Properties predicted by machine learning:

| crystal | symmetry | case | theory | surface formation energy [J/m2] |
|---|---|---|---|---|
| tetragonal Li2BeSiTe4(1 1 2) slab | I-42m, tetragonal | - | ML-r²SCAN+rVV10 | 0.46 |
| cubic Ta4Fe2N(1 1 0) slab | Fd-3m, cubic | - | ML-r²SCAN | 2.99 |
| orthorhombic GeTe2Pd3S(3 1 0) slab | Ibam, orthorhombic | - | ML-r²SCAN | 0.39 |
| Zr3BeB5 | P-62m | (21-31) surface | ML-r²SCAN | 3.18 |